Values estimated by a neural network for real and hypothetical materials (not calculations).

[ML-DFT-r2SCAN] W2MoMnB4 in Pmm2: shear modulus μ = 206 GPa
[ML-DFT-r2SCAN] Ir1 Mn2 Mo1 in I-4m2, #119: shear modulus μ = 93 GPa